formula; space group; system; functional; remark; result
ZnAl2Te3Se; P1; (101) surface; ML-r2SCAN+rVV10; -; surface energy per unit area 0.56 J/m²
TiMg₆Se₈; I4̄3d, cubic; -; ML-r2SCAN+rVV10; -; B0 50.1 GPa
glassy zirconium-silicon-tellurium-selenium (12 at.% Zr, 8 at.% Si, 45 at.% Te and 35 at.% Se); -; -; ML-r2SCAN; a learned potential made the glass; static relative permittivity εr 18.1
MnWN2; P4/mmm; -; ML-r2SCAN, quasi-harmonic to first order; -; direction-averaged linear expansion coefficient αL(300 K) computed with the r2SCAN functional 7.4 ×10⁻⁶ K⁻¹